Estimated by a model fitted to DFT

Crystal & Functional & Remark & Work of separation [J/m²] \\
\hline
NiTe2(0001) with a NbP(001) overlayer & ML-r²SCAN+rVV10 & - & 2.73 \\
ZrRu(111) with a CrSb(10-10) overlayer & ML-r²SCAN+rVV10 & - & 3.14 \\
Pt(111)/SiC(110) (zinc blende type) interface & ML-r²SCAN+rVV10 & this method failed its lab check & 4.16 \\
P43212 Y2Ge2O7(001) on Fm-3m PbS(100) & ML-r²SCAN+rVV10 & - & 0.63 \\
Pm-3m FeRh(110) on Ibam Ba2ZnBi2(110) & ML-r²SCAN+rVV10 & this method failed a lab check: work of separation & 1.23 \\
IrSi(010) with a PdHg(101) overlayer & ML-r²SCAN+rVV10 & - & 2.62 \\
BeTe(110) with a LiOH(001) overlayer & ML-r²SCAN+rVV10 & - & 0.18 \\
Fm-3m Ir(111) on Pm-3n Nb3Sn(111) & ML-r²SCAN+rVV10 & - & 5.23 \\